Machine-learning estimates, not calculations

{"compound": "ThTe(111) (Pm-3m) on a TaTe2(20-1) (C2/m) substrate", "method": "ML-r2SCAN+rVV10", "work of separation [J/m²]": 1.75}
{"compound": "Hf5Te4(100) (I4/m) on an Y3Ge5(010) (Fdd2) substrate", "method": "ML-r2SCAN+rVV10", "work of separation [J/m²]": 1.22}
{"compound": "HoTl(111) (Pm-3m) on a PdCu3(110) (Pm-3m) substrate", "method": "ML-r2SCAN+rVV10", "work of separation [J/m²]": 3.07}
{"compound": "TaRu(111) (P4/mmm) on a ZrSi2(010) (Cmcm) substrate", "method": "ML-r2SCAN+rVV10", "work of separation [J/m²]": 4.94}
{"compound": "Th(111) (Fm-3m) on a ZrSi2(001) (Cmcm) substrate", "method": "ML-r2SCAN+rVV10", "work of separation [J/m²]": 2.71}
{"compound": "Hf2Si(101) (I4/mcm) on a LaCu2(10-11) (P6/mmm) substrate", "method": "ML-r2SCAN+rVV10", "work of separation [J/m²]": 2.71}
{"compound": "IrGe4(10-11) (P3121) on a V2B3(010) (Cmcm) substrate", "method": "ML-r2SCAN+rVV10", "work of separation [J/m²]": 3.77}
{"compound": "LaZn(110) (Pm-3m) on a Sr4P2O(001) (I4/mmm) substrate", "method": "ML-r2SCAN+rVV10", "remark": "this method failed a lab check: work of separation", "work of separation [J/m²]": 0.98}